Output of a DFT surrogate for materials that may not exist.

orthorhombic Ca2In8SnPd7 in Pbam by ML-DFT-r2SCAN -> ħω_p 4.08 eV
hexagonal Hf2ZrO3 in P-62m by ML-r²SCAN+rVV10 -> ħω_p 1.45 eV
monoclinic Ca3Y2ZrSi3Ag6Au4 in Pc by ML-DFT-r2SCAN -> ħω_p 2.80 eV
cubic Y4NiBa in F-43m by ML-DFT-r2SCAN -> ħω_p 1.18 eV
tetragonal Zr2Nb2Co in I4/mmm by ML-DFT-r2SCAN -> ħω_p 4.46 eV
orthorhombic Ta2TiNi in Ama2 by ML-DFT-r2SCAN -> ħω_p 2.96 eV
LiCa3RhS22Cl9 in P-6m2 by ML-DFT-r2SCAN -> ħω_p 0.58 eV
tetragonal V2Fe3H in I-4m2 by ML-DFT-r2SCAN -> intraband plasma energy at the r2SCAN level 3.80 eV
orthorhombic SmNbB4 in Cmmm by ML-DFT-r2SCAN -> ħω_p 3.23 eV
CaFeIrC2 in Cm by ML-DFT-r2SCAN -> ħω_p 2.23 eV
trigonal Ta6GaFe2GePt2 in P321 by ML-DFT-r2SCAN -> ħω_p 1.94 eV
monoclinic SFe2Sn2 in P21/m by ML-DFT-r2SCAN -> ħω_p 2.54 eV
monoclinic NiZn2Al in Pm by ML-DFT-r2SCAN -> ħω_p 6.45 eV
hexagonal La6CuIn2 in P-62m by ML-DFT-r2SCAN -> ħω_p 2.13 eV
TaFeB in Pmma by ML-DFT-r2SCAN -> ħω_p 2.54 eV
tetragonal GdSnTe in P4/nmm by ML-r²SCAN+rVV10 -> ħω_p 4.53 eV
La3V2N in P-4m2 by ML-r²SCAN+rVV10 -> ħω_p 2.19 eV
cubic HfMgZr7Zn16Pt7 in F-43m by ML-DFT-r2SCAN -> intraband plasma energy at the r2SCAN level 2.12 eV
tetragonal Zr2O in P4/nmm by ML-DFT-r2SCAN -> ħω_p 3.82 eV
monoclinic Zn5F2Al2 in C2/m by ML-DFT-r2SCAN -> ħω_p 5.08 eV
rhombohedral ThSc4Ga in R-3m by ML-DFT-r2SCAN -> ħω_p 2.38 eV
tetragonal Sr5LiRh4 in P4/mmm by ML-DFT-r2SCAN -> ħω_p 3.82 eV
tetragonal Ti2CrFeRh2Al2 in P-4m2 by ML-DFT-r2SCAN -> ħω_p 2.15 eV
tetragonal BaSc2Ga2 in I4/mmm by ML-DFT-r2SCAN -> ħω_p 2.06 eV